ML-r2SCAN+U and HSE06 predicts that Co3InBaO8 [R-3m] has a static relative permittivity of 11.7.
ML-r2SCAN+rVV10, with HSE06's ε∞ predicts that Mo3CrCaO9 [Pccm] has a static relative permittivity of 14.7.
ML-r2SCAN predicts that PaScRa2O6 [Fm-3m] has a static relative permittivity of 25.6.
ML-r2SCAN+U and HSE06 gives V2HfO5 [R-3m] a static relative permittivity of 16.1.
ML-r2SCAN and r2SCAN+rVV10 gives In2Sr2TeS3 [I4122] a static relative permittivity of 15.3.
ML-r2SCAN and r2SCAN+rVV10 predicts that VNbO4F2 [P63/mmc] has a static relative permittivity of 32.6.
ML-r2SCAN+U and HSE06 gives MnMgNa2O4 [R-3] a static relative permittivity of 10.0.
ML-PBEsol+U gives IrFeSrO5 [P-1] a static relative permittivity of 22.6.
ML-r2SCAN and HSE06 predicts that WSbO5 [P1] has a static relative permittivity of 27.7.
ML-r2SCAN and r2SCAN+rVV10 gives Ga2MgTeS3 [P1] a static relative permittivity of 8.5.
ML-r2SCAN and r2SCAN+rVV10 gives K3Y3ThTe8 [R-3m] a static relative permittivity of 11.8.
ML-r2SCAN and r2SCAN+rVV10 gives AuAgF5 [P21] a static relative permittivity of 6.33.
ML-r2SCAN gives LaFr3Sb2O6 [Fmm2] a static relative permittivity of 11.7.
ML-r2SCAN+rVV10 predicts that BeSO4·4H2O [I-4c2] has a static relative permittivity of 4.79.
ML-r2SCAN predicts that GaCu5Si2Se8 [P1] has a static relative permittivity of 11.6.
ML-r2SCAN predicts that Sr2Ba2P2O [P63/mmc] has a static relative permittivity of 32.1.